# Neural-network predictions for real and hypothetical materials (not calculations)

We ran ML-r²SCAN on the Cu(As) alloy at 650 K and found that its free energy of segregation to grain boundaries is -0.60 eV.
When the Pt(Zn) alloy at 400 K is calculated with ML-r²SCAN, the free energy of segregation to grain boundaries is -0.01 eV.